Estimates, from a fitted model

For each compound: ML-estimated fundamental band gap [eV]; ML-estimated bulk modulus [GPa]; ML-estimated Debye temperature [K]
Mn$_4$BeS$_5$: 2.76 63 324
K2PdN2: 1.14 36.8 266
Ba$_2$Cr$_{0.01}$Ni$_{0.99}$O$_6$H$_6$: 3.69 39.3 315
K$_{0.97}$Rb$_{0.03}$HoZnTe$_3$: 1.76 23.2 161
In$_{0.96}$Ga$_{0.04}$As: 0.44 59 245
Sn$_3$P$_4$: 0.87 47.1 287
Bi$_{1.8}$Sb$_{0.2}$YO$_4$Cl: 2.36 76 299
ZnHgTe$_2$: 0.66 43.8 169
AlGe$_3$Te$_{0.076}$O$_{0.874}$: 1.05 66 321
RbInO2: 3.63 97 358
Al0.1Cd0.9Sb0.04Te0.96: 1.51 40.9 164
RbMo3I7: 1.89 13.2 105
rubidium tin bromide (RbSnBr$_3$): 2.20 16.0 135
CrMgCa$_2$O$_6$: 1.76 128 572
Cu0.3Au0.7AlTe2: 1.62 53 194
Cd$_{0.97}$Mg$_{0.03}$O: 2.60 143 339
CsPS$_4$: 2.97 11.1 158
Cs$_2$AgBiBr$_{5.8}$I$_{0.2}$ (space group Fm$\bar{3}$m, #225): 2.16 23.4 135
CaGa2O6: 4.64 124 500
InAg$_{1.4875}$Cu$_{0.2625}$Sb$_{5.75}$Se$_{11}$: 0.89 34.4 173
PdTlScO$_5$: 1.73 166 372
In$_{1.46}$Ga$_{0.54}$HgSe$_4$: 1.58 35.6 180
TlNa$_3$SbPS$_6$: 2.35 22.1 199
NiTbSrH$_7$: 1.73 56 399
CoSnV: 0.35 136 398
TlPVO$_5$ (space group Pna2$_1$, #33): 2.00 46.6 332
Cs$_3$Sb$_{1.84}$As$_{0.16}$Br$_9$: 2.45 13.3 128
InSb$_{0.03}$P$_{0.97}$: 1.28 68 297
NaMgAsS4 (space group Cmcm): 2.61 28.3 278
Ce$_{0.7}$Pr$_{0.3}$N: 0.98 132 371
Se0.8Te0.2: 1.44 17.2 157
Ga$_2$Ag$_2$GeS$_6$: 2.73 45.5 253